Output of a DFT surrogate (not first-principles results)

Within ML-DFT-r2SCAN, amorphous 70.1Al$_2$O$_3$–16.8Ta$_2$O$_5$–13.1SrO (mol%) (remark: a learned potential made the glass) is found to have a static relative permittivity ε$_r$ of 10.6. Within ML-DFT-r2SCAN, amorphous 57.4Bi$_2$O$_3$–27.8Al$_2$O$_3$–14.8ZrO$_2$ (mol%) (remark: a learned potential made the glass) is found to have a static relative permittivity ε$_r$ of 20.7. amorphous In24N61H15 at 2.081 g/cm³ was studied in ML-DFT-r2SCAN (remark: a learned potential made the glass), where its static relative permittivity ε$_r$ equals 12.9. Within ML-DFT-r2SCAN, amorphous Sb$_{42}$Ge$_8$Se$_{50}$ (remark: a learned potential made the glass) is found to have a static relative permittivity ε$_r$ of 25.9. Within ML-DFT-r2SCAN, amorphous Fe57Ni28Al15 oxynitride with 18% N (remark: a learned potential made the glass) is found to have a static relative permittivity ε$_r$ of 13.7. Within ML-DFT-r2SCAN, amorphous Zr89Pb11 oxide (remark: a learned potential made the glass) is found to have a static relative permittivity ε$_r$ of 24.3. amorphous 70.1SnO$_2$–18.2Ga$_2$O$_3$–11.7In$_2$O$_3$ (mol%) was studied in ML-DFT-r2SCAN (remark: a learned potential made the glass), where its static relative permittivity ε$_r$ equals 14.2. amorphous 40.8Al$_2$O$_3$–20.8La$_2$O$_3$–33.3SiO$_2$–5B$_2$O$_3$ (mol%) was studied in ML-DFT-r2SCAN (remark: a learned potential made the glass), where its static relative permittivity ε$_r$ equals 11.1.